compound, theory, result
Ta(110)–Nb2O5(110) interface, ML-r2SCAN+rVV10 with HSE06 band edges, n-type barrier height 0.2 eV
YAu on Ga2AsP(001), ML-r2SCAN, interface energy E_int -0.5 J/m^2